Zr3VIn4 (space group P4/mmm); ML-r2SCAN; bulk elastic modulus 98 GPa
NiCu4Te (space group Pmma); ML-r2SCAN; bulk elastic modulus 62 GPa
Al5Lu3O8S6 (space group P63/m); ML-r2SCAN; bulk elastic modulus 114 GPa
Ag4O9Sc9W2 (space group R-3m); ML-r2SCAN; bulk elastic modulus 154 GPa